{"compound": "Ga1 In4 Mg10 Na5 Te20", "space_group": "I-4", "method": "ML-r²SCAN+rVV10", "density [g/cm³]": 4.13}